Formula	Space group	System	Method	Remark	Result
CaZrS$_{3}$	Pnma	Al$_{\mathrm{Zr}}$, at the chemical potential limit most favorable to the defect	ML-r2SCAN+rVV10 with HSE06 band edges	further charges may be stable	formation energy with Fermi level in mid gap 0.97 eV
Ni2InCrO4	P-3m1	at 300 K	ML-r2SCAN+U	-	isotopically pure lattice thermal conductivity 29.6 W/(m K)
amorphous Si38Al35B27 oxynitride with 46% N	-	-	ML-r2SCAN+rVV10	a learned potential made the glass	density 2.70 g/cm³
LaIrAl$_{4}$	Cmcm	(010) surface plane	ML-RPBE	-	adsorption energy of H by RPBE -0.44 eV
SrScMnB$_{4}$Rh$_{11}$	P6$_{3}$mc	-	ML-r2SCAN	-	bulk modulus 202 GPa
RbBeScTe$_{3}$	Cmcm	(010) surface plane	ML-r2SCAN+rVV10	-	ionization energy 2.61 eV
V$_{3}$Sb (100)/NbRu (101) interface	-	-	ML-r2SCAN+rVV10	this method failed a lab check	work of separation 4.25 J/m²
amorphous aluminum-germanium-selenium (15 at.% Al, 19 at.% Ge and 66 at.% Se)	-	-	ML-r2SCAN+D3	a learned potential made the glass	estimated gap without tail states 1.77 eV